Estimated by a model fitted to DFT

According to estimated r2SCAN+rVV10, the B2 VTc(110)/tetragonal Ti$_{2}$N(110) interface has a work of separation of 4.19 J/m².
According to estimated r2SCAN+rVV10, P-62m Pd2Si(10-10) on P4/nbm BaAl2Te4(100) (remark: this method failed a lab check: work of separation) has a work of separation of 0.76 J/m².
At the estimated r2SCAN+rVV10 level, Fm-3m Cu(100) on Pm-3m LaZn(110) shows a work of separation of 2.63 J/m².
At the estimated r2SCAN+rVV10 level, the orthorhombic Zr$_{3}$AlN(001)/α-CdP$_{2}$(110) interface (remark: this method failed a lab check: work of separation) shows a work of separation of 2.12 J/m².
At the estimated r2SCAN+rVV10 level, Fm-3m Cu(100) on Cmc21 MoP2(010) shows a work of separation of 2.27 J/m².
At the estimated r2SCAN+rVV10 level, the trigonal IrGe$_{4}$(10$\bar{1}$1)/pyrite-type PdAs$_{2}$(100) interface shows a work of separation of 1.61 J/m².
According to estimated r2SCAN+rVV10, Fm-3m Cu(100) on Fm-3m Rb2S(110) (remark: this method failed a lab check: work of separation) has a work of separation of 0.82 J/m².
According to estimated r2SCAN+rVV10, the cubic YIr$_{2}$(100)/cubic LaNi$_{2}$(100) interface has a work of separation of 4.33 J/m².